* hexagonal WN(0001) deposited on λ-NdBO₃(011): ML-r2SCAN+rVV10 with HSE06 band edges (remark: this method failed a lab check; 4f levels left out) barrier height ΦBn 2.78 eV
* P-3m1 TiTe2(0001) on Fm-3m CdO(100): ML-r2SCAN+rVV10 with HSE06 band edges (remark: this method failed a lab check) barrier height ΦBn -0.06 eV
* P4/nmm CuMnAs(001) on C2/m In2Si2O7(010): ML-r2SCAN+rVV10 with HSE06 band edges (remark: this method failed a lab check) barrier height ΦBn 1.08 eV
* rutile IrO₂(110) deposited on cubic AlP(110): ML-r2SCAN+rVV10 with HSE06 band edges (remark: this method failed a lab check) barrier height ΦBn 1.10 eV
* Fm-3m ErSb(100) on I4/mmm Bi2O2Se(103): ML-r2SCAN+rVV10 with HSE06 band edges (remark: this method failed a lab check; 4f levels left out) barrier height ΦBn -0.54 eV
* tetragonal WSi₂(001) deposited on cubic Rb₂Te(111): ML-r2SCAN+rVV10 with HSE06 band edges (remark: this method failed a lab check) barrier height ΦBn 1.53 eV
* cubic ScPd₃(111) deposited on hexagonal WS₂(0001): ML-r2SCAN+rVV10 with HSE06 band edges (remark: this method failed a lab check) barrier height ΦBn 0.53 eV
* tetragonal Ti₅Te₄(110) deposited on monoclinic ZrO₂(110): ML-r2SCAN+rVV10 with HSE06 band edges (remark: this method failed a lab check) barrier height ΦBn 0.89 eV
* TaN(101̄0) (P6̄m2) deposited on tetragonal Ag₂BaGeS₄(110), coincidence cell 2: ML-r2SCAN+rVV10 with HSE06 band edges (remark: this method failed a lab check) barrier height ΦBn 1.40 eV
* tetragonal Ir₃Si(001) deposited on tetragonal AgGaSe₂(101): ML-r2SCAN+rVV10 with HSE06 band edges (remark: this method failed a lab check) barrier height ΦBn 0.44 eV
* hexagonal La(0001) deposited on hexagonal K₃Sb(0001): ML-r2SCAN+rVV10 with HSE06 band edges (remark: this method failed a lab check) barrier height ΦBn -0.29 eV
* cubic MgPd(110) deposited on trigonal Se(101̄0): ML-r2SCAN+rVV10 with HSE06 band edges (remark: this method failed a lab check) barrier height ΦBn 0.91 eV
* Pbcn W2C(010) on I4mm BaSrTi2O6(100) [perovskite (110)]: ML-r2SCAN+rVV10 with HSE06 band edges (remark: this method failed a lab check) barrier height ΦBn 0.17 eV
* Pm-3m PrMg(110) on Pbcn AlTaO4(010): ML-r2SCAN+rVV10 with HSE06 band edges (remark: this method failed a lab check; 4f levels left out) barrier height ΦBn 0.50 eV
* P63/mmc Ta4AlC3(0001) on R-3m Th3N4(0001): ML-r2SCAN+rVV10 with HSE06 band edges (remark: this method failed a lab check) barrier height ΦBn 0.46 eV
* Fm-3m NbN(100) on I-4 Cu2ZnSnSe4(100): ML-r2SCAN+rVV10 with HSE06 band edges (remark: this method failed a lab check) barrier height ΦBn 0.34 eV